ML-r2SCAN predicts that the (001) surface of In₁₁PtLa₃ (space group No. 123) has a surface energy of 0.8 J/m2.
ML-r2SCAN with hybrid band edges gives amorphous Nb0.8Ti0.2O1.75N0.44 on 4H-SiC (remark: a learned potential made the glass; this method failed a lab check) an electron barrier of -0.6 eV.
an ML model of a dielectric-dependent hybrid with spin–orbit coupling predicts that the PbSn₀.₅Ti₀.₅O₃–KTa₀.₂₅Nb₀.₇₅O₃ heterointerface, (001) orientation, at the in-plane lattice constant of Ca₀.₅Pb₀.₅Zr₀.₅Ge₀.₅O₃ (remark: this method failed a lab check) has an electron barrier from the first layer into the second of -0.9 eV.
ML-r2SCAN+rVV10 with HSE06 band edges predicts that In (101) deposited on Bi₂O₃ (1̄01) has an electron barrier of 1.2 eV.
ML-r2SCAN and HSE06 predicts that BaAsIrO₆ (space group No. 149) has an electronic permittivity of 4.6.
ML-PBEsol predicts that Ca5Pd2Sb (space group I4/mcm) has a bulk modulus of 42 GPa.
ML-r2SCAN gives Ru₂HfY₂ (space group No. 15) a phonon-limited resistivity at 300 K of 83 μΩ cm.
ML-r2SCAN predicts that the crystalline V₃TaN₄–amorphous HfSiO₄ interface, with 2 interfacial O atoms per nm² (remark: a learned potential made the glass; this method failed a lab check) has an effective work function of 4.8 eV.